LaTaAl₂ [Fmm2]
functional: ML-r2SCAN
imaginary part of the interband dielectric function at 1.25 eV: 28

AgZn₄Al₇ [P3̄m1]
functional: ML-r2SCAN
formation energy per atom including spin-orbit coupling: 0.0 eV atom⁻¹

Sn₂WF₈ [P1̄]
functional: ML-r²SCAN+U+rVV10 and HSE06
infrared intensity IIR of the strongest IR-active phonon: 879 km/mol

Cu2Ru3S8 [C2221]
functional: ML-r2SCAN
Poisson ratio (ν): 0.29

BaCaLa₂Ni [P4/mmm]
functional: ML-r2SCAN
small-sphere absorption in water over the 400–700 nm range: 25 μm²/μm³

La2Zr6Al9Ge4Ir10 [P4/mmm]
functional: ML-r2SCAN
DOS at EF: 0.35 per eV per atom

Cmcm ZrSi₂(010)/P6₃/mmc Pt₂B(101̄0)
functional: ML-r²SCAN+rVV10
minimum distance across the interface d_min: 2.1 Å

Bi2CoPdO6 [P21/c]
functional: ML-r²SCAN+U
widest gap in the phonon density of states: 9 1/cm